- MgLa$_4$In (space group Cmmm, No. 65): ML-r2SCAN plasma energy ħω_p 2.7 eV
- Sc$_2$ZrRh$_5$Si$_2$ (space group P4/mbm, No. 127): ML-r2SCAN plasma energy ħω_p 3.8 eV
- Hf$_2$Mn$_{27}$Sb$_3$Mo$_3$Rh$_3$ (space group F-43m, No. 216): ML-r2SCAN plasma energy ħω_p 1.1 eV
- ErB2N2 (space group P4/n, #85): ML-r2SCAN plasma energy ħω_p 4.2 eV
- Pd$_{12}$Pt$_5$Ag (space group Cm, No. 8): ML-r2SCAN plasma energy ħω_p 4.6 eV
- NiAuSe$_2$ (space group P6$_3$/mmc, No. 194): ML-r2SCAN plasma energy ħω_p 2.6 eV
- HfFeGa (space group Imma, No. 74): ML-r2SCAN plasma energy ħω_p 3.7 eV
- HfRh$_2$Pt (space group P4/mmm, No. 123): ML-r2SCAN plasma energy ħω_p 5.7 eV
- Li$_3$Ag$_3$Sn$_2$ (space group R3m, No. 160): ML-r2SCAN plasma energy ħω_p 6.3 eV
- La$_2$PdGe$_3$ (space group Pmm2, No. 25): ML-r2SCAN plasma energy ħω_p 2.9 eV
- Sr$_2$Ca$_2$Al$_3$ (space group R-3m, No. 166): ML-r2SCAN plasma energy ħω_p 2.3 eV
- SeN (space group Pm-3m): ML-r2SCAN Drude plasma frequency calculated with r2SCAN 6.0 eV
- Zr$_3$NiRu$_2$ (space group P4/mmm, No. 123): ML-r2SCAN plasma energy ħω_p 4.1 eV
- AcThB$_4$C$_2$ (space group R-3m, No. 166): ML-r2SCAN plasma energy ħω_p 3.7 eV
- VFe$_3$CoAgRh$_2$ (space group P-3m1, No. 164): ML-r2SCAN plasma energy ħω_p 3.5 eV
- NiAuIn3 (space group P3m1): ML-r2SCAN, from the Fermi surface average Drude plasma frequency 5.8 eV
- Ta$_2$NiTe$_6$ (space group C2/m, No. 12): ML-r2SCAN+rVV10 plasma energy ħω_p 2.0 eV
- Sr8CaYMg2 (space group P1): ML-r2SCAN plasma energy ħω_p 1.6 eV
- Hf3NbV8 (space group R3m): ML-r2SCAN plasma energy ħω_p 2.6 eV
- Sc$_2$IrZn$_3$Sn$_4$ (space group P-4m2, No. 115): ML-r2SCAN plasma energy ħω_p 3.9 eV
- Tb$_4$Rh$_7$Sb$_6$ (space group Im-3m, No. 229): ML-r2SCAN plasma energy ħω_p 2.4 eV
- EuTi$_4$Te$_2$Se$_2$ (space group C2/m, No. 12): ML-r2SCAN plasma energy ħω_p 1.6 eV
- CsCa(CO3)2 (space group C2/c): ML-r2SCAN plasma energy ħω_p 0.6 eV
- Ta$_5$MnFe$_4$ (space group P4/mmm, No. 123): ML-r2SCAN plasma energy ħω_p 4.0 eV
- Mg3Rh2ZnIn3 (space group P63/mmc): ML-r2SCAN plasma energy ħω_p 4.7 eV
- Hf$_2$CuO$_6$ (space group C2/m, No. 12): ML-r2SCAN+rVV10 plasma energy ħω_p 1.7 eV
- Ba$_2$RuPd$_3$Sb$_4$ (space group P-4m2, No. 115): ML-r2SCAN plasma energy ħω_p 3.4 eV
- LiSn$_3$Cl$_8$ (space group R-3m, No. 166): ML-r2SCAN+U+rVV10 plasma energy ħω_p 1.5 eV
- Mg$_3$Pt$_2$Zn$_7$ (space group R-3m, No. 166): ML-r2SCAN plasma energy ħω_p 5.3 eV
- LaNi$_2$Ga (space group Pmma, No. 51): ML-r2SCAN plasma energy ħω_p 3.7 eV
- Li$_3$ThFe$_2$ (space group P4/mmm, No. 123): ML-r2SCAN plasma energy ħω_p 2.9 eV
- AgPd$_8$Pt$_8$Au (space group I4/mmm, No. 139): ML-r2SCAN plasma energy ħω_p 5.2 eV